1. B0.7La0.3O1.5 deposited on gallium phosphide: ML-r2SCAN with hybrid band edges (remark: a learned potential made the glass; this method failed a lab check) electron barrier 2.66 eV
2. Cs4Na2BiAsBr12 (P21/c): ML-r2SCAN+rVV10 mean electron effective mass 0.99 electron masses
3. Ba-Mg-Sn compound Ba3MgSn2 (P4/mnc): ML-r²SCAN bulk modulus 25.1 GPa
4. vanadium(110)/BaO-terminated cubic perovskite-type barium zirconate (001): ML-r2SCAN+rVV10 with HSE06 band edges electron barrier 0.52 eV